Estimated by a model fitted to DFT

R-3m KErTe2(0001) deposited on Fm-3m CaF2(111); ML-predicted r2SCAN+rVV10; work of interfacial separation: 0.2 J m⁻²
P42/mnm RuO2(101) on R-3m LaCuO2(11-20); ML-predicted r2SCAN+rVV10 (remark: this method failed a lab check: work of separation); work of interfacial separation: 1 J m⁻²
Pm-3m YPt3(110) deposited on Cmcm ScSi(010); ML-predicted r2SCAN+rVV10; work of interfacial separation: 4.8 J m⁻²
P2_1/c ZnAs2(100) deposited on P4mm BaTiO3(100); ML-predicted r2SCAN+rVV10; work of interfacial separation: 0.6 J m⁻²
P-3m1 TiTe2(0001) deposited on Pm-3m MgPd(111); ML-predicted r2SCAN+rVV10; work of interfacial separation: 1.3 J m⁻²
P6_3/mmc Sr(0001) deposited on Pm-3m YZn(100); ML-predicted r2SCAN+rVV10; work of interfacial separation: 1.7 J m⁻²
I4/mcm W5Si3(100) deposited on P6_3/mmc TiSe(10-10); ML-predicted r2SCAN+rVV10; work of interfacial separation: 1.5 J m⁻²
Pm-3m TiIr3(100) deposited on Pm-3m BaSnO3(100); ML-predicted r2SCAN+rVV10 (remark: this method failed a lab check: work of separation); work of interfacial separation: 2.7 J m⁻²
P4/mbm YB4(100) deposited on R-3m BaSiF6(10-10); ML-predicted r2SCAN+rVV10 (remark: this method failed a lab check: work of separation); work of interfacial separation: 0.6 J m⁻²
Pbcn V2C(110) deposited on P4/mmm K2PdCl4(001); ML-predicted r2SCAN+rVV10 (remark: this method failed a lab check: work of separation); work of interfacial separation: 2 J m⁻²
Au(001) on Al2O3(01−12) (corundum type); ML-predicted r2SCAN+rVV10 (remark: this method failed a lab check: a work of adhesion's change between two substrates); work of separation (WoS): 0.9 J m⁻²
P6_3/mmc MoS2(0001) deposited on Fdd2 PdF4(010); ML-predicted r2SCAN+rVV10; work of interfacial separation: 0.5 J m⁻²